Neural-network predictions for possibly hypothetical materials.

Compound	Space group	Theory	Static dielectric constant
GaInO$_3$	#194	ML-r2SCAN+U and HSE06	11.7
SrGdCuTe$_3$	#63	ML-r2SCAN and r2SCAN+rVV10	16.2